# Surrogate-model predictions for possibly hypothetical materials (not first-principles results)

[ML-r2SCAN+rVV10] P63/mmc V2AlC(0001) on Cc Cu2SnS3(010) (remark: this method failed a lab check): ideal work of separation = 3.55 J/m²